Estimated by a model fitted to DFT

| Crystal | Space group | Case | Functional | Remark | Result |
|---|---|---|---|---|---|
| C | Fd-3m | Ga replacing a C atom next to a Si_C substitution | estimated HSE06 | - | binding energy associated with Ga_C(0) + Si_C(0) → Ga_C–Si_C(0) -0.99 eV |
| wurtzite AlN | - | substitutional C on the Al site and Na at an interstitial site on neighbouring sites | ML-estimated HSE06 | - | pair binding energy for a Fermi level at the conduction band's bottom 3.71 eV |
| HfSiO4 | I41/amd | nearest-neighbour pair of the Mn_i defect and the F_O substitutional defect | estimated HSE06 | shallow levels aren't counted | +2/+1 level, VBM-referenced 3.76 eV |
| α-Al2O3 | - | Cu at an interstitial site with C occupying one O site as its nearest neighbour | ML-HSE06 | - | binding energy of the neutral pair 5.65 eV |
| bulk hexagonal BN | - | Be-on-B substitution paired with substitutional Ag on the B site at nearest-neighbour distance | estimated HSE06 | shallow levels aren't counted | E(-2/-3) − E_VBM 4.13 eV |
| diamond cubic Si | Fd-3m | Ag_Si substitutional defect adjacent to Fe at an interstitial site | ML-estimated HSE06 | shallow levels aren't counted | transition level below conduction band (0/-1) 0.43 eV |
| InGaZnO4 | P2/m | Ag_Ga-Mg_Zn pair, an ordered alloy | surrogate HSE06 | - | neutral-state association energy 0.07 eV |
| bulk 2H-MoS2 | - | selenium at a sulfur site next to a K_i interstitial | surrogate HSE06 | - | stabilization energy of the pair in Se_S(0) + K_i(+1) → Se_S–K_i(+1) -0.04 eV |
| α-quartz SiO2 | - | Be substituting for Si next to an extra, interstitial Cu atom | ML-predicted HSE06 | - | complex binding energy for total charge -3 -0.51 eV |
| tetragonal SrTiO3 | I4/mcm | Ga_Ti-V_O complex | ML-predicted HSE06 | - | charge-conserving binding energy for Ga_Ti(-1) + v_O(+2) → Ga_Ti–v_O(+1) 0.2 eV |
| 4H-SiC | - | interstitial Sc atoms with charge +3 | ML-predicted r2SCAN | - | diffusion barrier 2.29 eV |
| bixbyite In2O3 | Ia-3 | nearest-neighbor pair of Y substituting for In and Mg in place of one In atom | ML-HSE06 | - | fixed-charge binding energy for Mg_In(+1) + Y_In(0) → Mg_In–Y_In(+1) 0.21 eV |
| wurtzite ZnO | - | 1NN complex of a vacancy on the O sublattice with a single Li interstitial | ML-HSE06 | - | binding energy of the complex formed via v_O(0) + Li_i(+1) → v_O–Li_i(+1) 0.1 eV |
| polar orthorhombic HfO2 | - | Si replacing an O atom next to a Cr_i interstitial | ML-HSE06 | - | binding energy evaluated at mid-gap 1.71 eV |
| rutile SnO2 | - | S on the O sublattice immediately neighbouring substitutional Mg on the Sn site | ML-predicted HSE06 | - | complex binding energy for total charge 0 2.48 eV |
| wurtzite GaN | - | S on N's site next to a vacancy of Ga | ML-predicted HSE06 | - | binding energy, neutral complex from neutral partners 4.02 eV |
| InP | - | N in interstitial configuration [-1], zinc-blende | ML-HSE06 | - | kinetic barrier to long-range diffusion 1.64 eV |
| BAs | F-43m | Sb on interstitial sites in the -1 charge state, zinc-blende | ML-estimated r2SCAN | - | diffusion barrier 1.54 eV |
| cubic CeO2 | - | I_O-W_Ce complex | ML-HSE06 | - | binding energy for E_F pinned at mid-gap 0.52 eV |
| monoclinic ZrO2 | - | vacancy left by a missing Zr atom as a nearest neighbour of the O monovacancy | estimated HSE06 | - | binding energy for v_O(+2) + v_Zr(0) → v_O–v_Zr(+2) 1.03 eV |
| sphalerite ZnTe | - | one F atom in place of a host Te atom next to one P atom in place of a host Te atom | ML-predicted HSE06 | shallow levels aren't counted | 0/-2 level relative to the VBM 1.81 eV |
| MgO | Fm-3m | P on Mg's site next to interstitial vanadium (V, which isn't a vacancy) | ML-HSE06 | shallow levels aren't counted | (0/-1) acceptor level above the valence band 5.55 eV |
| Cu2O | Pn-3m | carbon interstitial paired with a potassium interstitial | ML-HSE06 | shallow levels aren't counted | E(+1/0) − E_VBM 0.82 eV |
| α-quartz GeO2 | P3121 | Ag_Ge-N_O complex | ML-HSE06 | - | fixed-charge binding energy (q = -2) 1.33 eV |